Estimated by a model fitted to DFT

With ML-predicted r²SCAN+rVV10, we obtain for the hexagonal Tm(0001)/TiO<sub>2</sub>(101) (I4<sub>1</sub>/amd) interface (remark: this method failed a lab check: work of separation) a work of separation W<sub>sep</sub> of 3.07 J m-2.
Calculations on the tetragonal NbIr(101)/trigonal CaZn<sub>2</sub>As<sub>2</sub>(0001) interface with ML-predicted r²SCAN+rVV10 (remark: this method failed a lab check: work of separation) yield a work of separation W<sub>sep</sub> of 2.03 J m-2.
Calculations on the K(110)/SrMoO<sub>4</sub>(001) interface with ML-predicted r²SCAN+rVV10 (remark: this method failed a lab check: a work of adhesion's change between two substrates) yield a work of separation W<sub>sep</sub> of 0.52 J m-2.
Calculations on the cubic HoRh(100)/cubic SrCl<sub>2</sub>(110) interface with ML-predicted r²SCAN+rVV10 (remark: this method failed a lab check: work of separation) yield a work of separation W<sub>sep</sub> of 0.77 J m-2.
Calculations on the Pb(001)/Nb<sub>2</sub>O<sub>5</sub>(100) interface with ML-predicted r²SCAN+rVV10 (remark: this method failed a lab check: a work of adhesion's change between two substrates) yield a work of separation W<sub>sep</sub> of 0.46 J m-2.
Calculations on the orthorhombic TiSi(210)/rhombohedral PtCoO<sub>2</sub>(0001) interface with ML-predicted r²SCAN+rVV10 yield a work of separation W<sub>sep</sub> of 5.68 J m-2.
With ML-predicted r²SCAN+rVV10, we obtain for P63/mmc La(0001) on Fddd TiSi2(010) a work of separation W<sub>sep</sub> of 2.69 J m-2.
Calculations on the cubic Mo<sub>3</sub>Si(110)/hexagonal Nb<sub>3</sub>Se<sub>4</sub>(10-10) interface with ML-predicted r²SCAN+rVV10 yield a work of separation W<sub>sep</sub> of 2.78 J m-2.
With ML-predicted r²SCAN+rVV10, we obtain for the tetragonal Nb<sub>3</sub>Si<sub>2</sub>(100)/monoclinic Nb<sub>2</sub>Se<sub>3</sub>(10-1) interface a work of separation W<sub>sep</sub> of 1.99 J m-2.
With ML-predicted r²SCAN+rVV10, we obtain for the cubic FeRh(100)/cubic Ho<sub>2</sub>O<sub>3</sub>(110) interface (remark: this method failed a lab check: work of separation) a work of separation W<sub>sep</sub> of 2.11 J m-2.
Calculations on the cubic GaSb(111)B/hexagonal WSe<sub>2</sub>(0001) interface with ML-predicted r²SCAN+rVV10 yield a work of separation W<sub>sep</sub> of 0.28 J m-2.
With ML-predicted r²SCAN+rVV10, we obtain for Pbca PdSe2(001) on Fd-3m ZnAl2O4(100) a work of separation W<sub>sep</sub> of 0.62 J m-2.
Calculations on the tetragonal Zr<sub>2</sub>Si(101)/cubic Ni(110) interface with ML-predicted r²SCAN+rVV10 yield a work of separation W<sub>sep</sub> of 4.41 J m-2.
With ML-predicted r²SCAN+rVV10, we obtain for the cubic AcH<sub>2</sub>(110)/tetragonal NbRu(110) interface a work of separation W<sub>sep</sub> of 2.55 J m-2.
With ML-predicted r²SCAN+rVV10, we obtain for the tetragonal SrGa<sub>4</sub>(112)/cubic Pd(100) interface a work of separation W<sub>sep</sub> of 3.53 J m-2.
With ML-predicted r²SCAN+rVV10, we obtain for the hexagonal Dy(0001)/orthorhombic PtGe<sub>2</sub>(101) interface a work of separation W<sub>sep</sub> of 3.22 J m-2.